Formula & Space group & Method & Modulus of elasticity in shear [GPa] \\
\hline
gadolinium fluoride (GdF₂) & I4/mcm & ML-GGA-PBEsol & 39.6 \\
Li12Al21Ga7N32 & Pmmm & ML-r²SCAN & 111 \\
cesium chromium selenide (Cs₂CrSe₃) & P4/mmm & ML-r2SCAN+rVV10 & 7.7 \\
MgCuSb & F-43m & ML-r2SCAN+rVV10 & 44.5 \\
CaAlPt2 & Cmcm & ML-r²SCAN & 37.5 \\
lithium mercury tin phosphide (LiHgSn₂P₂) & P-3m1 & ML-r²SCAN & 14.6 \\
DySO4F & P21/c & ML-r²SCAN & 45.2 \\
CeMgInN3 & Cc & ML-r2SCAN+rVV10 & 52 \\